Neural-network predictions for known or invented materials (not first-principles results).

Crystal; Theory; Ec − EF at the interface [eV]
polar orthorhombic hafnia-type HfO2(210) covered by CuAu(101); ML-r²SCAN+rVV10 with HSE06 band edges; 2.97
AlF3(01−12) covered by Cu(001); ML-r²SCAN+rVV10 with HSE06 band edges; 1.95
quartz-type GeO2(0001) covered by Zn(0001); ML-r²SCAN+rVV10 with HSE06 band edges; 0.34
AlPO4(10−12) covered by Ir(001); ML-r²SCAN+rVV10 with HSE06 band edges; 3.45
ThO2(110) covered by Re(0001); ML-r²SCAN+rVV10 with HSE06 band edges; 2.77
LiGaO2(010) covered by CuZn(110); ML-r²SCAN+rVV10 with HSE06 band edges; 1.66
BeO(11−20) covered by Ir(111); ML-r²SCAN+rVV10 with HSE06 band edges; 5.76
CaMoO4(001) covered by TiAl(101); ML-r²SCAN+rVV10 with HSE06 band edges; 0.48
CaMoO4(001) covered by Nb(110); ML-r²SCAN+rVV10 with HSE06 band edges; 0.56
Sr-terminated SrSnO3(010) covered by Pd(001); ML-r²SCAN+rVV10 with HSE06 band edges; 1.00
Pt(111) on C(111) (diamond structure); ML-r²SCAN+rVV10 with HSE06 band edges; 3.94
V(110) on BiOCl(001) (matlockite structure); ML-r²SCAN+rVV10 with HSE06 band edges; 0.04
BiOCl(001) covered by Pt(001); ML-r²SCAN+rVV10 with HSE06 band edges; 0.32
BaO-terminated BaSnO3(001) covered by Tl(0001); ML-r²SCAN+rVV10 with HSE06 band edges; -0.14
LiYF4(101) covered by Ni(001); ML-r²SCAN+rVV10 with HSE06 band edges; 4.10
MgF2(110) covered by Ir(111); ML-r²SCAN+rVV10 with HSE06 band edges; 3.59